Estimated by a model fitted to DFT

Crystal; Theory; Remark; Interfacial work of separation [J m⁻²]
CaF2(111) (Fm-3m)/CuInS2(101) (I-42d) interface; ML-estimated r2SCAN+rVV10; -; 0.4
Ni3Sn4(100) (C2/m)/Tb(0001) (P63/mmc) interface; ML-estimated r2SCAN+rVV10; -; 3.4
Pm-3m LaCd(100) on Pm-3m TmIn3(100); ML-estimated r2SCAN+rVV10; -; 2.1
Au(100) (Fm-3m)/Nb4N5(100) (I4/m) interface; ML-estimated r2SCAN+rVV10; -; 2
Al(111) on BiOCl(001) (matlockite structure); ML-estimated r2SCAN+rVV10; this method failed a lab check: a work of adhesion's change between two substrates; 0.3
HfS3(001) (P21/m)/AlInP2(100) (P-4m2) [zincblende (110)] interface; ML-estimated r2SCAN+rVV10; -; 0.3
PbF2(110) (Fm-3m)/AlWO4(20-1) (C2/m) interface; ML-estimated r2SCAN+rVV10; -; 0.4
Pm-3m ScAl3(110) on Fd-3m LaPt2(100); ML-estimated r2SCAN+rVV10; -; 2.9
Sb2Te3(0001) (R-3m)/Cr2O3(01-12) (R-3c) interface; ML-estimated r2SCAN+rVV10; -; 0.5
Cu(111) (Fm-3m)/Bi(01-12) (R-3m) interface; ML-estimated r2SCAN+rVV10; -; 1.7
NiAl(110) (Pm-3m)/InSe(0001) (R3m) interface; ML-estimated r2SCAN+rVV10; this method failed a lab check: work of separation; 0.3
F-43m GaAs(110) on Cc Cu2SnS3(010); ML-estimated r2SCAN+rVV10; -; 1.5
NdBO3(100) (Pnma)/AlF3(0001) (R-3c) interface; ML-estimated r2SCAN+rVV10; -; 1.2
Cd(0001) on In2O3(0001) (corundum structure); ML-estimated r2SCAN+rVV10; this method failed a lab check: a work of adhesion's change between two substrates; 1.1
Ta3Al2C(110) (P4132)/Gd2Ti2O7(110) (Fd-3m) interface; ML-estimated r2SCAN+rVV10; this method failed a lab check: work of separation; 2
B-terminated ZrB2(0001) (aluminium diboride type)–Pt(001) interface; ML-estimated r2SCAN+rVV10; this method has passed no lab check, and failed one on pairs that react; 5